Estimated by a model fitted to DFT

| Compound | Method | Remark | Result |
|---|---|---|---|
| Pnma SrNbO3(010) on P-43m Cu3NbSe4(100) | surrogate r²SCAN+rVV10 | this method failed a lab check: work of separation | separation work 1.5 J/m^2 |
| Rh(111) on C-ended W2C(110) (ζ-Fe2N structure) | surrogate r²SCAN+rVV10 | this method has passed no lab check, and failed one on pairs that react | ideal work of separation (W_sep) 4 J/m^2 |
| R-3m Ba3V2O8(0001) on P-3m1 CaMg2As2(0001) | surrogate r²SCAN+rVV10 | - | separation work 0.6 J/m^2 |
| Cmcm NiB (010) covered by Fm3̄m Al (111) | surrogate r²SCAN+rVV10 | - | separation work 2.6 J/m^2 |
| Pm3̄m Sr₃SnO (110) covered by Pm3̄m LaB₆ (111) | surrogate r²SCAN+rVV10 | - | separation work 1 J/m^2 |
| Pnma YFeO₃ (110) covered by Fm3̄m Au (111) | surrogate r²SCAN+rVV10 | this method failed a lab check: work of separation | separation work 0.9 J/m^2 |
| Im-3m Cr(100) on Fm-3m BaSe(100) | surrogate r²SCAN+rVV10 | this method failed a lab check: work of separation | separation work 0.8 J/m^2 |
| I4̄2d AgAlTe₂ (101) covered by I4/mmm In (001) | surrogate r²SCAN+rVV10 | this method failed a lab check: work of separation | separation work 0.7 J/m^2 |
| P2₁/c HfO₂ (111̄) covered by Fm3̄m LaSb (100) | surrogate r²SCAN+rVV10 | this method failed a lab check: work of separation | separation work 0.8 J/m^2 |
| Pm3̄n W (110) covered by R3̄m MoB₂ (101̄1) | surrogate r²SCAN+rVV10 | - | separation work 5.4 J/m^2 |
| P42/mnm V8N(110) on P63/mmc NbSe2(0001) | surrogate r²SCAN+rVV10 | - | separation work 2.7 J/m^2 |
| P3̄m1 CaMg₂Sb₂ (0001) covered by Pa3̄ PdSb₂ (111) | surrogate r²SCAN+rVV10 | this method failed a lab check: work of separation | separation work 1.6 J/m^2 |